Output of a DFT surrogate for real and hypothetical materials:

non-crystalline (ZnO)₀.₆₉₉(Al₂O₃)₀.₁₉(Ga₂O₃)₀.₀₃₇(MgO)₀.₀₇₄
functional: ML-r²SCAN+rVV10
remark: a learned potential made the glass
mean bond length: 1.916 Å

non-crystalline B₇₆N₁₉O₅ (at.%, ρ = 2.690 g/cm³)
functional: ML-r²SCAN+rVV10
remark: a learned potential made the glass
mean bond length: 1.688 Å

non-crystalline (HfO₂)₀.₈₃(Ta₂O₅)₀.₁₂₉(Sc₂O₃)₀.₀₄₁
functional: ML-r²SCAN+rVV10
remark: a learned potential made the glass
mean bond length: 2.081 Å

non-crystalline (Al₂O₃)₀.₅₈₇(TiO₂)₀.₂₅₄(HfO₂)₀.₁₅₉
functional: ML-r²SCAN+rVV10
remark: a learned potential made the glass
mean bond length: 1.875 Å

amorphous Si73Mg15La12 oxynitride with 53% N
functional: ML-r²SCAN+rVV10
remark: a learned potential made the glass
mean bond length: 1.928 Å

non-crystalline Zr₀.₉₅Hf₀.₀₅O₁.₇₆₉N₀.₁₅₄
functional: ML-r²SCAN+rVV10
remark: a learned potential made the glass
mean bond length: 2.139 Å

non-crystalline Al₂₉N₇₁ (at.%)
functional: ML-DFT-r2SCAN
remark: a learned potential made the glass
mean bond length: 1.940 Å

non-crystalline Ga₇₇N₂₃ (at.%, ρ = 2.308 g/cm³)
functional: ML-r²SCAN+rVV10
remark: a learned potential made the glass
mean bond length: 2.237 Å

non-crystalline Al₂₁Cr₁₂N₆H₆₁ (at.%, ρ = 2.273 g/cm³)
functional: ML-r²SCAN+rVV10
remark: a learned potential made the glass
mean bond length: 1.953 Å

amorphous Sb53Ge19Te28
functional: ML-r²SCAN+rVV10
remark: a learned potential made the glass
mean bond length: 2.811 Å

non-crystalline (GeO₂)₀.₇₆₃(TiO₂)₀.₂₀₆(Ta₂O₅)₀.₀₃₁
functional: ML-r²SCAN+rVV10
remark: a learned potential made the glass
mean bond length: 1.783 Å

a-Fe₆₂W₉B₂₉ (at.%)
functional: ML-DFT-r2SCAN
remark: a learned potential made the glass
mean bond length: 2.446 Å

amorphous Ga58Si42 oxide
functional: ML-r²SCAN+rVV10
remark: a learned potential made the glass
mean bond length: 1.778 Å

non-crystalline (SnO₂)₀.₅₆(ZnO)₀.₃₅(ZrO₂)₀.₀₉
functional: ML-r²SCAN+rVV10
remark: a learned potential made the glass
mean bond length: 2.056 Å

non-crystalline (SnO₂)₀.₆₉₂(ZnO)₀.₂₂₇(Ga₂O₃)₀.₀₈₁
functional: ML-r²SCAN+rVV10
remark: a learned potential made the glass
mean bond length: 2.034 Å

amorphous Hf83Cu11Al6 oxide
functional: ML-r²SCAN+rVV10
remark: a learned potential made the glass
mean bond length: 2.099 Å

a-Al₆₀Cr₂₇Nb₁₀Si₃ (at.%)
functional: ML-DFT-r2SCAN
remark: a learned potential made the glass
mean bond length: 2.785 Å

a-Co₄₇Fe₃₃Hf₂₀ (at.%)
functional: ML-DFT-r2SCAN
remark: a learned potential made the glass
mean bond length: 2.662 Å

a-Fe₇₅Ta₃B₂₂ (at.%)
functional: ML-DFT-r2SCAN
remark: a learned potential made the glass
mean bond length: 2.475 Å

non-crystalline B₀.₆Si₀.₄O₀.₇₃N₀.₆₄₇
functional: ML-r²SCAN+rVV10
remark: a learned potential made the glass
mean bond length: 1.544 Å

non-crystalline H₂₈Si₂₇C₂₄N₂₁ (ρ = 2.007 g/cm³)
functional: ML-r²SCAN+rVV10
remark: a learned potential made the glass
mean bond length: 1.787 Å

amorphous Al49Co43Ca8 oxynitride with 30% N
functional: ML-r²SCAN+rVV10
remark: a learned potential made the glass
mean bond length: 1.991 Å

non-crystalline (SiO₂)₀.₆₅₅(WO₃)₀.₁₉₅(Al₂O₃)₀.₀₉₈(La₂O₃)₀.₀₅₂
functional: ML-r²SCAN+rVV10
remark: a learned potential made the glass
mean bond length: 1.807 Å

amorphous Sr85Ni15 oxide
functional: ML-r²SCAN+rVV10
remark: a learned potential made the glass
mean bond length: 2.514 Å